Estimated by a model fitted to DFT

Pd(110) (Fm-3m)/KN$_{3}$(100) (I4/mcm) interface by estimated r2SCAN+rVV10 (remark: this method failed a lab check: work of separation) -> separation work 0.82 J m-2
PtSn$_{2}$(110) (Fm-3m)/Ag$_{2}$F(01-11) (P-3m1) interface by estimated r2SCAN+rVV10 -> separation work 1.2 J m-2
P-31m Ta2N(0001) on P63/mmc MoS2(0001) by estimated r2SCAN+rVV10 (remark: this method failed a lab check: work of separation) -> separation work 2.8 J m-2
PtGe(011) (Pnma)/NbN(10-10) (P-6m2) interface by estimated r2SCAN+rVV10 -> separation work 1.25 J m-2
Ta$_{2}$N(0001) (P-31m)/ZrCl$_{2}$(0001) (R3m) interface by estimated r2SCAN+rVV10 (remark: this method failed a lab check: work of separation) -> separation work 0.27 J m-2
CoAl(110) on Ti2N(111) (anti-rutile structure) by estimated r2SCAN+rVV10 (remark: this method has passed no lab check, and failed one on pairs that react) -> ideal work of separation (W$_{sep}$) 3.11 J m-2
TiH$_{2}$(101) (I4/mmm)/BaZnOS(110) (Cmcm) interface by estimated r2SCAN+rVV10 (remark: this method failed a lab check: work of separation) -> separation work 1.42 J m-2
Cmcm ScSi(010) on Fm-3m Pd(110) by estimated r2SCAN+rVV10 -> separation work 4.85 J m-2
Os(10-10) (P6$_{3}$/mmc)/GaN(10-10) (P6$_{3}$mc) interface by estimated r2SCAN+rVV10 (remark: this method failed a lab check: work of separation) -> separation work 2.88 J m-2
Zr(0001)/VB(111) by estimated r2SCAN+rVV10 (remark: this method has passed no lab check, and failed one on pairs that react) -> ideal work of separation (W$_{sep}$) 4.49 J m-2
W(100) (Im-3m)/SrS(100) (Fm-3m) interface by estimated r2SCAN+rVV10 (remark: this method failed a lab check: work of separation) -> separation work 1.27 J m-2
Pm-3m PrMg(100) on Pnnm Pd2B(010) by estimated r2SCAN+rVV10 -> separation work 3.12 J m-2